Machine-learning estimates, not calculations

Compound	Functional	Remark	Work of separation [J/m2]
A15 Nb$_3$Au(100) grown on hexagonal BeO(10$\bar{1}$0)	estimated r2SCAN+rVV10	this method failed a lab check: work of separation	1.34
cubic ScS(100) grown on orthorhombic Pt$_3$Ge$_2$(101)	estimated r2SCAN+rVV10	-	1.85